crystal; theory; remark; work of separation per unit area [J m-2]
hexagonal Mg(10-10) on top of hexagonal Pd2Ge(10-10); ML-r2SCAN+rVV10; this method failed a lab check; 2.6
orthorhombic CaTi2O4(001) on top of trigonal Tm2O2S(0001); ML-r2SCAN+rVV10; this method failed a lab check; 1.5
cubic SrZrO3(110) on top of orthorhombic BaAu2P4(001); ML-r2SCAN+rVV10; this method failed a lab check; 1.1
cubic Al(110) on top of tetragonal Zr3GeO8(101); ML-r2SCAN+rVV10; this method failed a lab check; 1.8